Note: every value here is a machine-learned estimate of the named method's result; none was calculated or measured. Some random noise has been added.

In the case of one hafnium atom in an interstitial position at the interface of alpha-FeSi$_2$ (tetragonal) on Si(100) (remark: an idealized interface), the solute segregation energy (energy with the dopant at its preferred interface site less that with it in the semiconductor) from ML-predicted r²SCAN is -2.97 eV.
The ML-predicted r²SCAN value of the interfacial segregation energy (energy at the preferred interface site, taking the semiconductor interior as zero) for an interface between GdSi$_2$ (ThSi2 type) and Si(110) containing one chlorine atom in an interstitial position (remark: an idealized interface) is -6.6 eV.
Our ML-predicted r²SCAN estimate of the bulk-to-interface transfer energy (dopant energy at the best interface site minus that in the semiconductor) for substitutional antimony on the Si site sitting between the LaRh$_3$ (relaxed from COD 1539391) film and the Si(111) surface (remark: an idealized interface) is -0.93 eV.
Note that the ML-predicted r²SCAN interfacial dopant segregation energy for the Ag_i defect at the interface between Mo$_3$Ge and Si(110) (remark: an idealized interface) is -1.5 eV.
Checked the ML-predicted r²SCAN interface segregation energy (lowest-energy interface site minus semiconductor bulk site) for phosphorus at a site normally held by Si located at the Si(100)/a-TaYO$_4$ boundary (remark: an idealized interface; a learned potential made the glass) and got about -0.67 eV.
In the ML-predicted r²SCAN description of substitutional magnesium where ErSb meets Si(110) (remark: an idealized interface), the segregation energy (dopant energy at the best interface site minus that inside the semiconductor) is -2.63 eV.
The segregation energy (dopant energy at the best interface site minus that inside the semiconductor) that ML-predicted r²SCAN assigns to titanium at an interstitial site at the Si(111) face beneath a layer of Ir (remark: an idealized interface) is -1.9 eV.
ML-predicted r²SCAN puts the dopant segregation energy for an interstitial fluorine atom at the plane of contact between a-Ho$_2$Si$_2$O$_7$ and Si(100) (remark: an idealized interface; a learned potential made the glass) at -1.6 eV.
In ML-predicted r²SCAN, the solute segregation energy (energy with the dopant at its preferred interface site less that with it in the semiconductor) associated with one oxygen atom in an interstitial position at the Si(111) face beneath a layer of Zr$_5$Ge$_3$ (Mn5Si3 type) (remark: an idealized interface) is -1.6 eV.
ML-predicted r²SCAN interface segregation energy (referenced to the dopant inside the semiconductor, negative if the best interface site attracts it) for a single molybdenum interstitial at the interface of Mo$_3$Si on Ge(110) (remark: an idealized interface): about -3.24 eV.
This section concerns the nitrogen interstitial at the a-Si$_{0.6}$Ca$_{0.4}$O$_{1.16}$N$_{0.29}$/SiGe(100) interface (remark: an idealized interface; a learned potential made the glass), whose bulk-to-interface segregation energy in ML-predicted r²SCAN is -0.2 eV.
In this work, the segregation energy (dopant energy at the best interface site minus that inside the semiconductor) for a substitutional antimony atom placed at the Lu$_5$Si$_3$-on-Ge(100) interface (remark: an idealized interface) at the ML-predicted r²SCAN level is -1.0 eV.
Applied to a substitutional tellurium atom at the interface of a-SiO$_{1.22}$N$_{0.52}$ on SiGe(100) (remark: an idealized interface; a learned potential made the glass), ML-predicted r²SCAN gives the segregation energy as about -2.1 eV.
In this work, the bulk-to-interface transfer energy (dopant energy at the best interface site minus that in the semiconductor) for the Na_i defect at the junction of Mo$_3$Si (A15) and Si(111) (remark: an idealized interface) at the ML-predicted r²SCAN level is about -0.27 eV.
The ML-predicted r²SCAN data give the interface segregation energy (referenced to the dopant inside the semiconductor, negative if the best interface site attracts it) for substitutional gallium where V$_3$Ir (relaxed from COD 1523683) meets Ge(100) (remark: an idealized interface) as -0.9 eV.
